Rough figures, taken from calculations and perturbed at random

approximate HSE06 run on o-hafnium oxide in Pca2_1, orthorhombic, oxygen–hafnium divacancy (remark: the host may rearrange around v_Hf–v_O(0); v_Hf(0) can rearrange into a lower defect; the host may rearrange around v_Hf(0); v_Hf can rearrange into a lower defect) finished: binding energy (positive if they attract) (between neutral defects) = 6.38 eV